Neural-network predictions for possibly hypothetical materials (not calculations)

With ML-r2SCAN+rVV10, we obtain for Cu5Te9 [#166] a formation energy of -0.01 eV per atom.

Calculations on HfSn2N4 [#73] with ML-HSE06 yield a formation energy of -0.37 eV per atom.